| compound | method | remark | Φ_Bn [eV] |
|---|---|---|---|
| Si(100) covered by Mo3P, with S segregation | ML-r2SCAN with HSE06 band edges | this method failed a lab check | 0.47 |
| AlN(000-1) covered by ZrAg | ML-r2SCAN with HSE06 band edges | this method failed a lab check | 2.27 |
| Si(100) covered by YPb2 | ML-r2SCAN with HSE06 band edges | this method failed a lab check | 0.16 |
| c-BN(001) covered by Mo3Si | ML-r2SCAN with HSE06 band edges | this method failed a lab check | 3.33 |
| AlGaN2(000-1) covered by La3Sn7 | ML-r2SCAN with HSE06 band edges | this method failed a lab check | 2.39 |
| Ga2AsP(110) covered by TaMoN | ML-r2SCAN with HSE06 band edges | this method failed a lab check | 1.02 |
| Ga2AsSb(001) covered by NiAl | ML-r2SCAN with HSE06 band edges | this method failed a lab check | 0.09 |
| diamond(111) covered by Mo2N | ML-r2SCAN with HSE06 band edges | this method failed a lab check | 4.35 |